formula, space group, theory, luminous transmittance of a 10 nm thick film [%]
Co3CuAl4, Im-3m, ML-r2SCAN meta-GGA, 36.0
Zr2SbSe6, "C2/m, no. 12", ML-r²SCAN+rVV10, 47.2
Mg3NbPd4, "P4/mmm, no. 123", ML-r2SCAN meta-GGA, 30.9
TaV4Fe3Ni4IrPt3, "P-6m2, no. 187", ML-r2SCAN meta-GGA, 12.9
PdZn2In6, "Immm, no. 71", ML-r2SCAN meta-GGA, 14.9
Ca5CuIn6, "Immm, no. 71", ML-r2SCAN meta-GGA, 30.4
SrPd3Sn, "Imma, no. 74", ML-r2SCAN meta-GGA, 27.8
Pt2CuRh2, "P4/mbm, no. 127", ML-r2SCAN meta-GGA, 14.5
SrRhZnGe2, "I-4m2, no. 119", ML-r2SCAN meta-GGA, 38.9
ZrPd3, "P63/mmc, no. 194", ML-r2SCAN meta-GGA, 10.8
HfSiP, "P4/nmm, no. 129", ML-r2SCAN meta-GGA, 32.5
Zr2Cu2Ga, "P4/mbm, no. 127", ML-r2SCAN meta-GGA, 21.1
ordered Sr0.5Ca0.5Al3V5Au, "R3m, no. 160", ML-r2SCAN meta-GGA, 20.7
SrGdCdSbP, "Cmc21, no. 36", ML-r²SCAN+rVV10, 40.2
Y2NiPt, "Pmc21, no. 26", ML-r2SCAN meta-GGA, 25.6
VRu2Ni5, "Fmm2, no. 42", ML-r2SCAN meta-GGA, 9.7
SrMgCuGa2, "Imm2, no. 44", ML-r2SCAN meta-GGA, 22.0
Au5AlGe, P4/mmm, ML-r2SCAN meta-GGA, 29.5
PtTl3, "Pm-3m, no. 221", ML-r2SCAN meta-GGA, 24.1
Y6Te2S, "P-1, no. 2", ML-r²SCAN+rVV10, 37.9
Mo4B3, "R-3m, no. 166", ML-r2SCAN meta-GGA, 21.8
YPt4Sn3, "Pm, no. 6", ML-r2SCAN meta-GGA, 24.7
Y2SiAlC, "P4/mmm, no. 123", ML-r2SCAN meta-GGA, 25.0
Hf2Ta2Rh, "I4/mmm, no. 139", ML-r2SCAN meta-GGA, 23.5
Rh4Pt5Al4, "I4/m, no. 87", ML-r2SCAN meta-GGA, 19.8
Sr4MgZn2, "P3m1, no. 156", ML-r2SCAN meta-GGA, 49.5
BaBiAs, "Amm2, no. 38", ML-r²SCAN+rVV10, 46.0
Ca2AgIn5, "I4/mmm, no. 139", ML-r2SCAN meta-GGA, 25.4
Hf6ZnIn, "P4/mmm, no. 123", ML-r2SCAN meta-GGA, 21.2
Hf2ZrAl3, "P63/mmc, no. 194", ML-r2SCAN meta-GGA, 21.9
AlZnFe, I4mm, ML-r2SCAN meta-GGA, 21.7
CaMgCo, "Imma, no. 74", ML-r2SCAN meta-GGA, 29.9